C22H24O8 (space group P-1) was studied in ML-r2SCAN shifted to the HSE06 gap, where its limiting efficiency of a 0.5-micrometre-thick solar cell based on the direct absorption spectrum equals 0 %.
LaAuAl2 (space group Cmcm) was studied in ML-DFT (r2SCAN), where its electronic density of states at the Fermi level N(EF) equals 0.36 per eV per atom.